ML-r²SCAN, from the Fermi surface predicts that Fe6Cu6Ge4Pd3 (Cmmm) has an average plasma frequency of 3.9 eV. ML-r²SCAN gives La3HfAl3Si2 (P-3) a plasma energy ħω_p of 2.1 eV. ML-r²SCAN predicts that TiTaPt6 (P4/mmm) has a plasma energy ħω_p of 2.8 eV. ML-r²SCAN predicts that Sc4Ni2Hg5 (P2/m) has a plasma energy ħω_p of 3.7 eV. ML-r²SCAN predicts that Sc3Be4B16W6 (Immm) has a plasma energy ħω_p of 3.7 eV. ML-r²SCAN gives As2Ga3Al6 (R-3m) a plasma energy ħω_p of 7.0 eV. ML-r²SCAN predicts that Ba2HfAu3 (P-3m1) has a plasma energy ħω_p of 3.2 eV. ML-r²SCAN gives Hf4ScAlZnGa (P4/mmm) a plasma energy ħω_p of 3.5 eV. ML-r²SCAN+rVV10 predicts that Y6Ge2BiSe3 (C2/m) has a plasma energy ħω_p of 3.1 eV. ML-r²SCAN predicts that Sc3In9CoPd3Au4 (R3m) has a plasma energy ħω_p of 3.3 eV. ML-r²SCAN gives Rh4Pt3Au (C2/m) a plasma energy ħω_p of 5.4 eV. ML-r²SCAN gives MgCu6Zn6 (Immm) a plasma energy ħω_p of 6.3 eV. ML-r²SCAN predicts that Mg3Sc3Mo3Ir8W (I-4m2) has a plasma energy ħω_p of 3.3 eV. ML-r²SCAN gives CoAu7Bi4Sb12 (R-3) a plasma energy ħω_p of 3.5 eV. ML-r²SCAN gives YNi2As2 (I4/mmm) a plasma energy ħω_p of 4.3 eV. ML-r²SCAN predicts that V4In6Mo3Rh4W4 (P3m1) has a plasma energy ħω_p of 2.2 eV. ML-r²SCAN gives BaIrGe (Pnma) a plasma energy ħω_p of 2.9 eV. ML-r²SCAN predicts that Fe3Pd12Pt (P4/mmm) has a plasma energy ħω_p of 5.0 eV. ML-r²SCAN predicts that GdTi8As4NO2 (P-31m) has a plasma energy ħω_p of 2.3 eV. ML-r²SCAN predicts that CaPdIn4Zn2 (R-3m) has a plasma energy ħω_p of 5.6 eV. ML-r²SCAN gives Hf3TiPd2N (Immm) a plasma energy ħω_p of 2.6 eV. ML-r²SCAN predicts that Sr3Mg2Ga4 (C2/m) has a plasma energy ħω_p of 3.0 eV. ML-r²SCAN, from the Fermi surface gives Li6Sb3Ag (P2_1/m) an average plasma frequency of 1.9 eV. ML-r²SCAN, from the Fermi surface predicts that Ba4CdGaBi8Au4 (P4/mmm) has an average plasma frequency of 3.7 eV. ML-r²SCAN predicts that TiSnGePdPt3Rh (P-1) has a plasma energy ħω_p of 3.2 eV. ML-r²SCAN gives PtRhTe3 (P6_3mc) an intraband plasma energy at the r2SCAN level of 3.9 eV. ML-r²SCAN gives RhPdSi2 (Pmc21) a plasma energy ħω_p of 4.0 eV. ML-r²SCAN+rVV10 gives Ti7As9Se3S (Pnma) a plasma energy ħω_p of 2.1 eV. ML-r²SCAN gives Ba5Y5Nb4Bi6Au5 (Pmm2) a plasma energy ħω_p of 1.9 eV. ML-r²SCAN predicts that La5In3Ga2Ir (I4/mmm) has a plasma energy ħω_p of 2.6 eV. ML-r²SCAN predicts that La3Pt4Zn4 (Immm) has a plasma energy ħω_p of 3.7 eV. ML-r²SCAN predicts that Sc4Os3In (Cmmm) has a plasma energy ħω_p of 4.2 eV.